Estimates, from a fitted model

compound | ML-estimated volume per atom [Å³]
Zn2AlTaN4: 12.05
La₂BaIrO₆: 14.96
Rb₃Li₄Zn₂Cu₂Cl₁₅: 23.9
AlPrPt₀.₉₅Co₀.₀₅: 20.7
SrH6C2SO6: 10.32
GdSO₄: 12.75
CsPrSiSe₄: 31.0
Cd₀.₈₅Hg₀.₁₅InAsSe: 28.1
SmCuTe₂O₈: 13.28
EuCu3H6Br3O6: 13.12
TmFeH₇Pt₂: 8.78
CsTeF₃: 22.5
Na₂C₂PdO₇: 11.79
Ca₅Ge₂Ir₂O₁₃ (P2₁/c): 11.57
Y₂Bi₅Rh₃: 23.2
DyFeH4I6NO6: 21.6
Fe₂Sn₃: 18.26
H₄C₆S₂N₃O₂: 11.77
Nb₁.₉NiSb₀.₁O₆: 11.13
RbBiAuBr7: 34.0
K2CS2O6: 16.30
CuBrF₇: 15.27
AlF₅ (Pbcm): 12.41
NaHS₀.₂Se₀.₈: 19.92
La₀.₀₆Li₂.₉₄Si₃Ag₂: 15.59
CeLi (Fm-3m): 29.2
NaInCl₄ (sodium tetrachloroindate): 27.5
EuCdCu: 23.8
Li₂Mn₂MgO₆ (Cmce): 9.67
Zr₂As₃: 19.42
K₂SrMgAs₂O₈: 14.22
NiGa2: 14.82